# Values estimated by a neural network for known or invented materials (not calculations)

Compound; Symmetry; Case; Method; Ionization potential [eV]
KCd4As3; P4/mmm; (001) surface, from the bulk band edges; ML-HSE06; 2.67